Estimated by a model fitted to DFT

Q: What does ML-estimated r2SCAN+rVV10 give for cubic LaPt2 (100)/cubic ScRh3 (100)?
A: The ideal work of separation is 3.77 J/m^2.

Q: What does ML-estimated r2SCAN+rVV10 give for Cr(110) on LaB6(111) (calcium hexaboride structure) (remark: this method has passed no lab check, and failed one on pairs that react)?
A: The ideal work of separation is 3.12 J/m^2.

Q: What does ML-estimated r2SCAN+rVV10 give for cubic CoSi2 (110)/cubic MgAu (110)?
A: The ideal work of separation is 2.28 J/m^2.

Task: estimate the ML-estimated r2SCAN+rVV10 result for Fm-3m NbC(100) on Pm-3n Mo3Ga(100).
Answer: ideal work of separation 2.93 J/m^2

Task: estimate the ML-estimated r2SCAN+rVV10 result for cubic PtSn2 (110)/tetragonal MgSb2O6 (001) (remark: this method failed a lab check: work of separation).
Answer: ideal work of separation 1.42 J/m^2

Q: What does ML-estimated r2SCAN+rVV10 give for hexagonal Y5Ge3 (10-10)/tetragonal TiAlN2 (001) [rock salt (100)]?
A: The ideal work of separation is 1.7 J/m^2.

Q: What does ML-estimated r2SCAN+rVV10 give for tetragonal NbRu (101)/orthorhombic TaNi3 (001)?
A: The ideal work of separation is 4.67 J/m^2.

Task: estimate the ML-estimated r2SCAN+rVV10 result for cubic CoSi2 (110)/orthorhombic AgCuS (010) (remark: this method failed a lab check: work of separation).
Answer: ideal work of separation 1.95 J/m^2

Task: estimate the ML-estimated r2SCAN+rVV10 result for Fd-3m LiZn(110) on R-3c Ga2O3(0001) (remark: this method failed a lab check: work of separation).
Answer: ideal work of separation 1.99 J/m^2

Task: estimate the ML-estimated r2SCAN+rVV10 result for Pm-3m NbRh3(110) on Pm-3m SrMg(100).
Answer: ideal work of separation 3.33 J/m^2

Task: estimate the ML-estimated r2SCAN+rVV10 result for orthorhombic BaPd (111)/cubic InTe (111).
Answer: ideal work of separation 1.28 J/m^2

Q: What does ML-estimated r2SCAN+rVV10 give for cubic YPt3 (111)/rhombohedral Bi4Se3 (0001)?
A: The ideal work of separation is 1.67 J/m^2.

Task: estimate the ML-estimated r2SCAN+rVV10 result for cubic ScS (100)/hexagonal Pt2Si3 (10-10).
Answer: ideal work of separation 1.43 J/m^2

Task: estimate the ML-estimated r2SCAN+rVV10 result for tetragonal Hf3Ge2 (111)/orthorhombic Cu3Ge (001).
Answer: ideal work of separation 3.21 J/m^2

Q: What does ML-estimated r2SCAN+rVV10 give for R-3m Ti5Al2C3(0001) on P-421m BaTe3(101) (remark: this method failed a lab check: work of separation)?
A: The ideal work of separation is 3.09 J/m^2.

Task: estimate the ML-estimated r2SCAN+rVV10 result for the Sr (001)/C-terminated Ti3AlC (111) interface (remark: this method has passed no lab check, and failed one on pairs that react).
Answer: ideal work of separation 2.19 J/m^2